At the ML-r2SCAN+rVV10 level, cubic ScB12 (111) on top of hexagonal Sr3GaN3 (10-11) (remark: this method failed a lab check) shows a work of separation of 2.21 J/m². At the ML-r2SCAN+rVV10 level, Im-3m W(110) on R-3m SrGeN2(01-12) (remark: this method failed a lab check) shows a work of separation of 2.37 J/m². At the ML-r2SCAN+rVV10 level, cubic YZn (100) on top of chalcopyrite CuAlTe2 (110) (remark: this method failed a lab check) shows a work of separation of 1.90 J/m². At the ML-r2SCAN+rVV10 level, Cmc21 Sr2Nb2O7(010) on F-43m AlSb(110) (remark: this method failed a lab check) shows a work of separation of 0.76 J/m². At the ML-r2SCAN+rVV10 level, AuCu3-type TmIn3 (110) on top of hexagonal MgB2 (10-10) (remark: this method failed a lab check) shows a work of separation of 2.70 J/m². At the ML-r2SCAN+rVV10 level, Pm-3m YB6(111) on R-3m Bi2Te2Se(0001) (remark: this method failed a lab check) shows a work of separation of 0.38 J/m². At the ML-r2SCAN+rVV10 level, hexagonal WS2 (0001) on top of rhombohedral KPrO2 (0001) (remark: this method failed a lab check) shows a work of separation of 0.31 J/m². At the ML-r2SCAN+rVV10 level, Cmcm Zr3AlN(021) on F-43m ZnS(110) (remark: this method failed a lab check) shows a work of separation of 2.14 J/m². At the ML-r2SCAN+rVV10 level, cubic ZnS (110) on top of cubic SiGe (110) (remark: this method failed a lab check) shows a work of separation of 1.82 J/m². At the ML-r2SCAN+rVV10 level, tetragonal MnIr (110) on top of fcc Cu (111), coincidence cell 4 (remark: this method failed a lab check) shows a work of separation of 3.84 J/m². According to ML-r2SCAN+rVV10, Fm-3m BaO(100) on Pnma Ba2Ge(001) (remark: this method failed a lab check) has a work of separation of 0.55 J/m². According to ML-r2SCAN+rVV10, rhombohedral La4Ti3O12 (0001) on top of tetragonal Sr2TiO4 (001) (remark: this method failed a lab check) has a work of separation of 1.40 J/m². At the ML-r2SCAN+rVV10 level, R-3 Ba2BiSbO6(01-12) on Pnma SrZrO3(010) (remark: this method failed a lab check) shows a work of separation of 1.72 J/m². At the ML-r2SCAN+rVV10 level, monoclinic NbTe2 (20-1) on top of tetragonal CdZnTe2 (001) [zincblende (100)] (remark: this method failed a lab check) shows a work of separation of 0.30 J/m². At the ML-r2SCAN+rVV10 level, cubic SiC2N4 (110) on top of rhombohedral KSmS2 (10-14) (remark: this method failed a lab check) shows a work of separation of 0.32 J/m². At the ML-r2SCAN+rVV10 level, perovskite LaRhO3 (100) on top of C15 MgCu2 (111) (remark: this method failed a lab check) shows a work of separation of 3.12 J/m². At the ML-r2SCAN+rVV10 level, Fm-3m Pd(100) on P63mc ZnO(11-20) (remark: this method failed a lab check) shows a work of separation of 1.70 J/m². According to ML-r2SCAN+rVV10, β-YSF (10-10) on top of cubic SrTiO3 (100) (remark: this method failed a lab check) has a work of separation of 0.75 J/m². According to ML-r2SCAN+rVV10, cubic ZnSe (110) on top of orthorhombic Zn2SnO4 (101) [spinel (111)] (remark: this method failed a lab check) has a work of separation of 0.89 J/m². According to ML-r2SCAN+rVV10, Cmce P(010) on I4/mmm WSi2(001) (remark: this method failed a lab check) has a work of separation of 1.15 J/m². According to ML-r2SCAN+rVV10, orthorhombic PtSi (100) on top of orthorhombic BaPd (010) (remark: this method failed a lab check) has a work of separation of 2.03 J/m². At the ML-r2SCAN+rVV10 level, oP10-CrB4 (101) on top of orthorhombic BaMgF4 (010) (remark: this method failed a lab check) shows a work of separation of 0.39 J/m². According to ML-r2SCAN+rVV10, rock-salt MgO (100) on top of rhombohedral In6WO12 (11-20) (remark: this method failed a lab check) has a work of separation of 0.98 J/m². At the ML-r2SCAN+rVV10 level, tetragonal Sn (100) on top of half-Heusler ZrCoBi (100) (remark: this method failed a lab check) shows a work of separation of 2.00 J/m². At the ML-r2SCAN+rVV10 level, tetragonal Ga2AsP (100) [zincblende (110)] on top of tetragonal TeO2 (110) (remark: this method failed a lab check) shows a work of separation of 0.71 J/m². At the ML-r2SCAN+rVV10 level, P-3m1 Sb2Te(0001) on P6/mmm ZrB2(0001) (remark: this method failed a lab check) shows a work of separation of 2.44 J/m². At the ML-r2SCAN+rVV10 level, 413 MAX phase AlTi4N3 (0001) on top of perovskite CaSnO3 (010) (remark: this method failed a lab check) shows a work of separation of 4.62 J/m². According to ML-r2SCAN+rVV10, MAX-phase Zr2InN (0001) on top of tetragonal AlGaAs2 (001) [zincblende (100)] (remark: this method failed a lab check) has a work of separation of 2.65 J/m². According to ML-r2SCAN+rVV10, hexagonal Ta2AlC (0001) on top of orthorhombic LaInO3 (110) (remark: this method failed a lab check) has a work of separation of 3.08 J/m². According to ML-r2SCAN+rVV10, InSe (0001) (P-6m2) on top of rhombohedral Bi2Te2S (0001) (remark: this method failed a lab check) has a work of separation of 0.23 J/m². According to ML-r2SCAN+rVV10, fcc Ag (111) on top of antifluorite Ir2P (110) (remark: this method failed a lab check) has a work of separation of 2.62 J/m². At the ML-r2SCAN+rVV10 level, ferroelectric orthorhombic ZrO2 (110) on top of tetragonal ZnGa2Se4 (100) (remark: this method failed a lab check) shows a work of separation of 0.39 J/m².